Estimated by a model fitted to DFT

| compound | space group | system | method | remark | result |
|---|---|---|---|---|---|
| c-indium sesquioxide | - | N-Na pair (N_O–Na_i) | ML-estimated HSE06 | shallow levels aren't counted | (+/2+) defect level above the top of the valence band 1.3 eV |
| monoclinic HfZrO4 (HZO) | Pc, no. 7 | Ca-O pair (Ca_Hf–O_i), an ordered alloy | estimated HSE06 | shallow levels aren't counted | (0/2+) defect level above the top of the valence band 0.87 eV |
| 4H-SiC | P63mc | Au on C's site next to a vacancy of C | ML-estimated HSE06 | shallow levels aren't counted | (+/2+) defect level above the top of the valence band 0.68 eV |
| HfO2 | Pca21 | Mg on Hf's site next to interstitial Fe | ML-predicted HSE06 | shallow levels aren't counted | (2-/-) defect level above the top of the valence band 4.23 eV |
| diamond cubic Si | Fd-3m | Au on Si's site next to Pt on Si's site | ML-estimated HSE06 | shallow levels aren't counted | (2-/-) defect level above the top of the valence band 1.04 eV |
| anatase (titania) | - | Lu-N pair (LuTi–NO) | ML-predicted HSE06 | shallow levels aren't counted | (4+/6+) defect level above the top of the valence band 1.55 eV |
| β-silicon nitride | P63/m, no. 176 | Ca-Ca pair (CaSi–CaSi) | ML-predicted HSE06 | shallow levels aren't counted | (-/0) defect level above the top of the valence band 1.74 eV |
| beta-Ga2O3 | C2/m | Te on O's site next to Zn on Ga's site | ML-estimated HSE06 | shallow levels aren't counted | (3+/5+) defect level above the top of the valence band 1.01 eV |
| corundum (aluminium oxide) | - | Mg-Sn pair (MgAl–SnAl) | ML-predicted HSE06 | shallow levels aren't counted | (2-/0) defect level above the top of the valence band 6.26 eV |
| α-quartz SiO2 | P3221 | Fe on Si's site next to interstitial H | ML-estimated HSE06 | shallow levels aren't counted | (2-/0) defect level above the top of the valence band 6.39 eV |
| wurtzite GaN | P63mc | Mn on Ga's site next to P on Ga's site | ML-predicted HSE06 | shallow levels aren't counted | (+/2+) defect level above the top of the valence band 0.74 eV |
| C | Fd-3m | B on C's site next to interstitial F | surrogate HSE06 | shallow levels aren't counted | (2-/-) defect level above the top of the valence band 1.68 eV |
| monoclinic zirconium oxide | P21/c, no. 14 | Mg-O pair (Mg_Zr–O_i) | ML-predicted HSE06 | shallow levels aren't counted | (2-/0) defect level above the top of the valence band 1.75 eV |
| zinc-blende AlAs | F-43m | La on Al's site next to a vacancy of As | surrogate HSE06 | shallow levels aren't counted | (-/0) defect level above the top of the valence band 1.3 eV |
| zinc-blende InP | F-43m | As on In's site next to Sn on In's site | estimated HSE06 | shallow levels aren't counted | (+/2+) defect level above the top of the valence band 0.54 eV |
| MgO (magnesia) | - | Ti-Cu pair (Ti_Mg–Cu_i) | ML-predicted HSE06 | shallow levels aren't counted | (+/2+) defect level above the top of the valence band 4.21 eV |